According to ML-r²SCAN+rVV10, monolayer phosphorene on Ir(100) has an ideal work of separation (unrelaxed) of 4.6 J/m².
According to ML-r²SCAN+rVV10, a TaN(100) contact to WSe2 monolayer has an ideal work of separation (unrelaxed) of 1.1 J/m².
At the ML-r²SCAN+rVV10 level, a Ti(0001) contact to SnSe2 monolayer shows an ideal work of separation (unrelaxed) of 7.2 J/m².
At the ML-r²SCAN+rVV10 level, a TiTe2 contact to WSSe monolayer (Se side down) shows an ideal work of separation (unrelaxed) of 0.3 J/m².
At the ML-r²SCAN+rVV10 level, monolayer SnSe2 on RuAl(110) shows an ideal work of separation (unrelaxed) of 4.9 J/m².
At the ML-r²SCAN+rVV10 level, monolayer SnSe on Y(0001) shows an ideal work of separation (unrelaxed) of 3.9 J/m².
According to ML-r²SCAN+rVV10, monolayer MoS2 on Ta(110) has an ideal work of separation (unrelaxed) of 2.4 J/m².
At the ML-r²SCAN+rVV10 level, a Hf(0001) contact to HfSe2 monolayer shows an ideal work of separation (unrelaxed) of 2.0 J/m².
At the ML-r²SCAN+rVV10 level, monolayer BiOBr on AuIn2(111) shows an ideal work of separation (unrelaxed) of 0.3 J/m².
At the ML-r²SCAN+rVV10 level, an As(0001) contact to ZrS3 monolayer shows an ideal work of separation (unrelaxed) of 0.3 J/m².
According to ML-r²SCAN+rVV10, a NiSi2(110) contact to antimonene monolayer has an ideal work of separation (unrelaxed) of 0.6 J/m².
At the ML-r²SCAN+rVV10 level, a Mo(100) contact to SnS monolayer shows an ideal work of separation (unrelaxed) of 4.6 J/m².
According to ML-r²SCAN+rVV10, a Rh(110) contact to PtS2 monolayer has an ideal work of separation (unrelaxed) of 2.3 J/m².
At the ML-r²SCAN+rVV10 level, monolayer SnS2 on PtTe2 shows an ideal work of separation (unrelaxed) of 0.3 J/m².
According to ML-r²SCAN+rVV10, a TaC(100) contact to arsenene monolayer has an ideal work of separation (unrelaxed) of 0.9 J/m².
According to ML-r²SCAN+rVV10, a TiN(110) contact to PbI2 monolayer has an ideal work of separation (unrelaxed) of 1.6 J/m².